Surrogate-model predictions

| formula | space group | system | method | result |
|---|---|---|---|---|
| β-Ga2O3 | C2/m | Ni on Ga's site next to interstitial O | estimated hybrid DFT (HSE06) | pairing energy (Ni_Ga (q = 0) + O_i (q = 0) ⇌ (Ni_Ga-O_i) (q = 0), positive = bound) 0.85 eV |
| monoclinic zirconium oxide | P2_1/c | vanadium interstitial next to a H interstitial | ML-hybrid DFT (HSE06) | pairing energy (neutral defects, positive = bound) 2.06 eV |
| o-hafnium dioxide | Pca2_1 | substitutional Si impurity at the Hf site next to O on the Hf site (SiHf–OHf) | surrogate hybrid DFT (HSE06) | pairing energy (neutral defects, positive = bound) 1.06 eV |
| carbon | Fd-3m | N interstitial next to a Be interstitial (N_i–Be_i) | ML-hybrid DFT (HSE06) | pairing energy (Be_i (q = 0) + N_i (q = -1) ⇌ (Be_i-N_i) (q = -1), positive = bound) 2.4 eV |
| wurtzite ZnO | P63mc | Na on Zn's site next to P on O's site | ML-estimated hybrid DFT (HSE06) | pairing energy (Na_Zn (q = -1) + P_O (q = +1) ⇌ (Na_Zn-P_O) (q = 0), positive = bound) 0.7 eV |
| cubic indium sesquioxide | - | vanadium interstitial next to a F interstitial | surrogate hybrid DFT (HSE06) | pairing energy (neutral defects, positive = bound) 2.41 eV |
| 4H-silicon carbide | - | Be interstitial next to a substitutional Ti impurity at the Si site (Be_i–Ti_Si) | estimated hybrid DFT (HSE06) | pairing energy (neutral defects, positive = bound) 0.79 eV |
| alpha-quartz SiO2 | P3221 | Li on Si's site next to P on Si's site | estimated hybrid DFT (HSE06) | pairing energy (neutral defects, positive = bound) 6.31 eV |
| wurtzite gallium(III) nitride | - | Fe interstitial next to a substitutional Mo impurity at the Ga site (Fe_i–Mo_Ga) | ML-hybrid DFT (HSE06) | pairing energy (Mo_Ga (q = 0) + Fe_i (q = 0) ⇌ (Mo_Ga-Fe_i) (q = 0), positive = bound) 0.75 eV |
| sinoite (disilicon dinitride oxide) | - | interstitial O next to a substitutional Fe impurity at the Si site (O_i–Fe_Si) | ML-estimated hybrid DFT (HSE06) | pairing energy (E_F at the VBM, positive = bound) 0.77 eV |
| A-type lanthanum(III) oxide | - | substitutional Te impurity at the O site next to a substitutional Na impurity at the La site (TeO–NaLa) | ML-hybrid DFT (HSE06) | pairing energy (neutral defects, positive = bound) 3.39 eV |
| 2H-tungsten disulphide | P6_3/mmc | substitutional As impurity at the W site next to a substitutional Al impurity at the W site (AsW–AlW) | ML-hybrid DFT (HSE06) | pairing energy (Al_W (q = -2) + As_W (q = -1) ⇌ (Al_W-As_W) (q = -3), positive = bound) -0.65 eV |
| diamond cubic Si | Fd-3m | Be on Si's site next to interstitial Cr | ML-estimated hybrid DFT (HSE06) | pairing energy (Be_Si (q = -2) + Cr_i (q = +1) + h⁺ ⇌ (Be_Si-Cr_i) (q = 0), positive = bound) 1.59 eV |
| MgO | Fm-3m | B on Mg's site next to Ge on Mg's site | ML-hybrid DFT (HSE06) | pairing energy (B_Mg (q = +1) + Ge_Mg (q = +2) ⇌ (B_Mg-Ge_Mg) (q = +3), positive = bound) 0.15 eV |
| fluorite cerium(IV) oxide | - | substitutional Mg impurity at the Ce site next to a substitutional Al impurity at the Ce site (MgCe–AlCe) | estimated hybrid DFT (HSE06) | pairing energy (neutral defects, positive = bound) 1.13 eV |
| HZO | Pc | substitutional Sc impurity at the Zr site next to a substitutional Al impurity at the Zr site (ScZr–AlZr), ordered alloy | ML-hybrid DFT (HSE06) | pairing energy (Al_Zr (q = -1) + Sc_Zr (q = -1) ⇌ (Al_Zr-Sc_Zr) (q = -2), positive = bound) -0.08 eV |
| zinc-blende gallium(III) arsenide | F-43m | vanadium interstitial next to a substitutional Si impurity at the Ga site | surrogate hybrid DFT (HSE06) | pairing energy (Si_Ga (q = +1) + vanadium_i (q = 0) ⇌ (Si_Ga-vanadium_i) (q = +1), positive = bound) 0.18 eV |
| β-silicon nitride | - | Li interstitial next to a substitutional C impurity at the N site (Li_i–C_N) | ML-predicted hybrid DFT (HSE06) | pairing energy (C_N (q = +1) + Li_i (q = +1) ⇌ (C_N-Li_i) (q = +2), positive = bound) -0.67 eV |
| rutile titania | - | H interstitial next to a substitutional Hf impurity at the Ti site (H_i–Hf_Ti) | ML-estimated hybrid DFT (HSE06) | pairing energy (Fermi level at the host's own trapped hole's level, positive = bound) -0.07 eV |
| diamond-cubic germanium | - | Ni interstitial next to a substitutional Au impurity (Ni_i–Au_Ge) | surrogate hybrid DFT (HSE06) | pairing energy (E_F at midgap, positive = bound) 0.65 eV |
| zinc-blende gallium antimonide | F-43m | Cr interstitial next to a substitutional La impurity at the Ga site (Cr_i–La_Ga) | ML-estimated hybrid DFT (HSE06) | pairing energy (La_Ga (q = 0) + Cr_i (q = 0) ⇌ (La_Ga-Cr_i) (q = 0), positive = bound) 0.24 eV |
| cubic scandium(III) oxide | - | Cl interstitial next to a substitutional N impurity at the O site (Cl_i–N_O) | surrogate hybrid DFT (HSE06) | pairing energy (neutral defects, positive = bound) 2.06 eV |
| wurtzite aluminum nitride | - | substitutional Y impurity at the Al site next to a substitutional As impurity at the N site (YAl–AsN) | surrogate hybrid DFT (HSE06) | pairing energy (As_N (q = +2) + Y_Al (q = 0) ⇌ (As_N-Y_Al) (q = +2), positive = bound) 0.56 eV |
| ZnTe | F-43m | B on Zn's site next to interstitial Mn | ML-hybrid DFT (HSE06) | pairing energy (B_Zn (q = +1) + Mn_i (q = +1) ⇌ (B_Zn-Mn_i) (q = +2), positive = bound) 0.05 eV |
| α-aluminium oxide | R-3c | K interstitial next to a substitutional Ge impurity at the Al site (K_i–Ge_Al) | surrogate hybrid DFT (HSE06) | pairing energy (neutral defects, positive = bound) 3.67 eV |
| wurtzite beryllia | P6_3mc | Ni interstitial next to a substitutional Si impurity at the Be site (Ni_i–Si_Be) | ML-hybrid DFT (HSE06) | pairing energy (E_F at the VBM, positive = bound) -3.13 eV |
| zinc-blende ZnS | - | substitutional Nb impurity at the Zn site next to a substitutional Ca impurity at the Zn site (NbZn–CaZn) | surrogate hybrid DFT (HSE06) | pairing energy (Ca_Zn (q = 0) + Nb_Zn (q = +1) ⇌ (Ca_Zn-Nb_Zn) (q = +1), positive = bound) 0.1 eV |
| alpha-quartz germanium oxide | - | substitutional P impurity at the Ge site next to a substitutional As impurity at the Ge site (PGe–AsGe) | estimated hybrid DFT (HSE06) | pairing energy (As_Ge (q = -1) + P_Ge (q = +1) ⇌ (As_Ge-P_Ge) (q = 0), positive = bound) 1.39 eV |
| hexagonal boron nitride | - | substitutional Ga impurity at the B site next to a substitutional C impurity at the N site (GaB–CN) | ML-hybrid DFT (HSE06) | pairing energy (E_F at the CBM, positive = bound) -0.52 eV |
| ZrSiO4 | I41/amd | Lu on Si's site next to P on Si's site | ML-estimated hybrid DFT (HSE06) | pairing energy (Lu_Si (q = -1) + P_Si (q = +1) ⇌ (Lu_Si-P_Si) (q = 0), positive = bound) 0.46 eV |
| IGZO | P2/m | In vacancy defect next to a substitutional Be impurity at the In site (VIn–BeIn), ordered alloy | ML-hybrid DFT (HSE06) | pairing energy (Be_In (q = 0) + Vac_In (q = 0) ⇌ (Be_In-Vac_In) (q = 0), positive = bound) 1.04 eV |
| zinc-blende SiGe | F-43m | interstitial Co next to interstitial vanadium (V, which isn't a vacancy), an ordered alloy | ML-predicted hybrid DFT (HSE06) | pairing energy (Co_i (q = +1) + vanadium_i (q = +1) ⇌ (Co_i-vanadium_i) (q = +2), positive = bound) 0.12 eV |